Estimates from a network trained on simulations for real and hypothetical materials:

orthorhombic SrZnO2(001)/emplectite BiCuS2(100) stack, coincidence cell 2 by ML-r2SCAN+rVV10 with HSE06 band edges -> valence band step from BiCuS2 to SrZnO2 -1.85 eV
Fddd RuAl2(101) on P63mc MgTe(10-10) by ML-r2SCAN+rVV10 with HSE06 band edges -> valence band step from MgTe to RuAl2 1.84 eV
R-3m RbDyS2(10-14) on Pnna GeAsSe(001) by ML-r2SCAN+rVV10 with HSE06 band edges (remark: 4f levels left out) -> valence band step from GeAsSe to RbDyS2 0.64 eV
SiC(110) (F-43m)/monoclinic In2Ge2O7(110) stack by ML-r2SCAN+rVV10 with HSE06 band edges -> valence band step from In2Ge2O7 to SiC 2.58 eV
R-3m SnSb2Te4(0001) on I-42d CuGaS2(110) by ML-r2SCAN+rVV10 with HSE06 band edges -> valence band step from CuGaS2 to SnSb2Te4 0.60 eV
tetragonal ZnSiAs2(110)/tetragonal SrS2(001) stack by ML-r2SCAN+rVV10 with HSE06 band edges -> valence band step from SrS2 to ZnSiAs2 0.21 eV
cubic KCl(100)/rhombohedral KTbS2(10-14) stack by ML-r2SCAN+rVV10 with HSE06 band edges (remark: 4f levels left out) -> valence band step from KTbS2 to KCl -2.48 eV
cubic KBr(100)/rock-salt CdO(100) stack by ML-r2SCAN+rVV10 with HSE06 band edges -> valence band step from CdO to KBr -1.45 eV